None of the values below was calculated or measured; each is a machine-learned estimate of what the named method would yield. Some random noise has been added.

For an overlayer of Nb(110) on LaScO3(010) (orthorhombic perovskite structure) with Cl impurities at 9.2e14 cm⁻² at the buried interface (remark: this method failed a lab check: a work of adhesion's change between two substrates), the relaxed separation work at the ML-predicted r2SCAN+rVV10 level of theory is 0.62 J/m².
Result for the NiAl(110)/LaAlO3(10-10) (rhombohedral perovskite structure) junction incorporating 10.0 H atoms per square nanometre (remark: this method failed a lab check: a work of adhesion's change between two substrates), ML-predicted r2SCAN+rVV10 level, work of separation after relaxation: 0.8 J/m².
In ML-predicted HSE06, the binding energy associated with the 1NN complex of P substituting for S with a single Re atom replacing W in bulk 2H-WS2 (remark: all defects neutral) is 0.8 eV.
For the Sb_Si substitutional defect as a nearest neighbour of Fe at an interstitial site in Si (remark: all defects neutral), the ML-predicted HSE06 pairwise binding energy is 0.44 eV.
Result for interstitial Ti located at the Si(111)/Rh2Si boundary (remark: an idealized interface), ML-predicted r2SCAN level, segregation energy (dopant energy at the best interface site minus that inside the semiconductor): -3.11 eV.
Note that the ML-predicted HSE06 pair binding energy (energy of the isolated neutral defects minus that of the neutral pair) for a complex of interstitial B and the Br_O substitutional defect at nearest-neighbour separation in SnO2 is -0.7 eV.
In the ML-predicted r2SCAN description of the Fe interstitial at the Si(001) face beneath a layer of TaB2 (remark: an idealized interface), the segregation energy per dopant atom is -2.7 eV.
For the relaxed interfacial work of separation of Hf(0001) bonded to Pd2Si(11-21) (Fe2P structure) with 4.7 atoms of F per square nanometre in between (remark: this method has passed no lab check, and failed one on pairs that react), ML-predicted r2SCAN+rVV10 yields 1.93 J/m².
Entry for the N3SnV complex in Si: ML-predicted HSE06 total association energy (energy released when the vacancy and all dopants come together, all species neutral) = 7.7 eV.
The ML-predicted r2SCAN value of the interfacial work of separation for a film of Ru(0001) on fluorite-type SrF2(110) with 12.8 C atoms per square nanometre at the interface (remark: not checked against measurements) is 0.1 J/m2.
If ML-predicted r2SCAN is used for an extra H atom between lattice sites at the TiAl2 (relaxed from COD 1528043)/Si(001) interface (remark: an idealized interface), the resulting interfacial segregation energy is about -1.42 eV.
In ML-predicted r2SCAN, the relaxed work of adhesion associated with Pt(111) on rock salt-type LiCl(110) with P at 0.73 monolayer coverage between them (remark: not checked against measurements) is 0.2 J/m².
Applied to one C atom in an interstitial position held at the dopant-decorated vacancy ZnV in Si (Fd-3m), ML-predicted HSE06 gives the neutral-interstitial binding energy as 5.2 eV.
